Predictions of a model fitted to DFT for materials that may not exist (not first-principles results).

Ba2BiCoO5 (P-1) by ML-r²SCAN+U (remark: without LO-TO splitting) => highest Γ-point phonon frequency 672 1/cm
Rb<sub>2</sub>PdSi<sub>5</sub>S<sub>12</sub> (P4/n) by ML-HSE06 => electronic dielectric constant 4.1
RhMn<sub>3</sub> (Pm-3m), (Mn_Rh + Rh_Mn) defect complex, charge: 0 by ML-r2SCAN => site-exchange energy for two neighboring atoms 0.7 eV
La<sub>3</sub>NiRh (C2/m), neutral vacant La site, La-rich by ML-r2SCAN => energy of formation 2.0 eV
Sr<sub>4</sub>MnCu<sub>6</sub>As<sub>5</sub> (P4<sub>2</sub>/nmc) by ML-r2SCAN => K<sub>0</sub> 69 GPa
Sn<sub>5</sub>LuTi<sub>4</sub>O<sub>15</sub> (Cmm2), Ti on the Lu site, growth conditions most conducive to defect formation by ML-r²SCAN with HSE06 band edges (remark: further charges may be stable) => defect formation energy with E<sub>F</sub> halfway between the VBM and CBM 0.4 eV
IrZnIn (P4<sub>2</sub>/mmc), (111) face by ML-r2SCAN => work function φ 4.4 eV
Cu<sub>5</sub>O<sub>4</sub> (Cmmm) by ML-r²SCAN+U => average linear thermal expansivity at T = 300 K 5 ppm/K
In<sub>0.375</sub>Ga<sub>0.625</sub>As<sub>0.9375</sub>Sb<sub>0.0625</sub>/Ga<sub>0.5</sub>Al<sub>0.5</sub>As heterojunction on AlAs(001) by ML-HSE06+SOC (remark: this method failed a lab check) => conduction band step from In<sub>0.375</sub>Ga<sub>0.625</sub>As<sub>0.9375</sub>Sb<sub>0.0625</sub> to Al<sub>0.5</sub>Ga<sub>0.5</sub>As 0.7 eV
RbNa<sub>2</sub>LiCl<sub>4</sub> (Cmcm) by ML-r²SCAN+rVV10 => effective hole mass 4 m₀
CaMg2As2 (P-3m1), Al on Mg's site, in the growth that favours it most by ML-r²SCAN with HSE06 band edges (remark: further charges may be stable) => defect formation energy with E<sub>F</sub> halfway between the VBM and CBM 0.0 eV
Zr<sub>7</sub>Ta<sub>49</sub>Si<sub>8</sub> (C2/m) by ML-r2SCAN => average linear thermal expansivity at T = 300 K 6 ppm/K
a-(Al<sub>2</sub>O<sub>3</sub>)<sub>0.527</sub>(GeO<sub>2</sub>)<sub>0.473</sub> by an ML model of a learned potential => density ρ 3.3 g/cm³
Ti<sub>2</sub>AlN deposited on GaSb(100) by ML-r²SCAN with HSE06 band edges (remark: this method failed a lab check) => φ<sub>Bn</sub> 0.4 eV
a-(La<sub>2</sub>O<sub>3</sub>)<sub>0.326</sub>(SiO<sub>2</sub>)<sub>0.519</sub>(Y<sub>2</sub>O<sub>3</sub>)<sub>0.156</sub> by ML-r2SCAN (remark: a learned potential made the glass) => estimated E<sub>gap</sub> (incl. tail states) 4.4 eV
orthorhombic InI(001) on a hexagonal Ru(10-10) substrate by ML-r²SCAN+rVV10 (remark: this method failed a lab check) => work of interfacial separation 2.0 J/m2
a-SiO<sub>2</sub>/(Bi,Mo)O<sub>x</sub>/a-HfO<sub>2</sub> (Bi:Mo = 75:25 in the interlayer) by ML-r2SCAN (remark: a learned potential made the glass; this method failed a lab check; the HfO2 is largely crystalline) => threshold voltage shift -0.59 V
a-SiO<sub>2</sub>/(Nd,B)O<sub>x</sub>/a-HfO<sub>2</sub> (Nd:B = 75:25 in the interlayer) by ML-r2SCAN (remark: a learned potential made the glass; this method failed a lab check; the HfO2 is largely crystalline) => threshold voltage shift -0.48 V
Hf<sub>3</sub>V<sub>2</sub>GeO<sub>10</sub> (Pmma) by ML-r²SCAN, quasi-harmonic to first order => average linear CTE at 300 K (r2SCAN) 6 ppm/K
BaSi<sub>2</sub>O<sub>2</sub>N<sub>2</sub> (Pbcn), vacant N site, growth conditions most conducive to defect formation by ML-r²SCAN with HSE06 band edges (remark: further charges may be stable) => defect formation energy with E<sub>F</sub> halfway between the VBM and CBM 2.2 eV
Rb16CuHg7Cl32 (Pmmm), (010) surface by ML-r2SCAN => surface energy σ 0.2 J/m2
Zr<sub>2</sub>Ni<sub>9</sub>Sb (P4/mmm) by ML-r2SCAN => estimated band gap 0.0 eV
ammonium tetrafluorogallate (NH<sub>4</sub>GaF<sub>4</sub>) (Cm) by ML-r²SCAN+rVV10 => effective hole mass 8 m₀
nickel containing dissolved fluorine at 400 kelvin by ML-r2SCAN => Gibbs free energy of grain boundary segregation -1.5 eV
HfNI (2L) by ML-r²SCAN+rVV10 (remark: this method failed a lab check) => interlayer separation energy 0.28 J/m2
Li<sub>2</sub>AgSn (F-43m) by ML-r2SCAN => ρ(300 K) 9 μΩ·cm
TiN(001)/HfO<sub>2</sub>(110) (polar orthorhombic hafnia structure) by ML-r²SCAN+rVV10 (remark: this method failed a lab check) => work of separation (WoS) 1.6 J/m2
Sr3In2O6 (I4/mmm), O vacancy by ML-r²SCAN with HSE06 band edges (remark: further charges may be stable) => ε(+1/0) − E<sub>v</sub> 2.3 eV
Ca<sub>2</sub>Sc<sub>3</sub>Te<sub>3</sub>S<sub>3</sub> (I4/mcm) by ML-r²SCAN+rVV10 => modulus of rigidity 38 GPa
P63/mmc Ru(0001) on Ia-3 Gd2O3(110) by ML-r²SCAN+rVV10 with HSE06 band edges (remark: this method failed a lab check; 4f levels left out) => φ<sub>Bn</sub> 2.1 eV
Pt(001)/ScB<sub>2</sub>(10−11) (aluminium diboride type) by ML-r²SCAN+rVV10 (remark: this method failed a lab check) => work of separation (WoS) 4.8 J/m2
a-Sc<sub>0.56</sub>Si<sub>0.44</sub>O<sub>0.354</sub>N<sub>0.911</sub> by ML-r²SCAN with HSE06's shift (remark: a learned potential made the glass; this method failed a lab check) => estimated Tauc gap 3.7 eV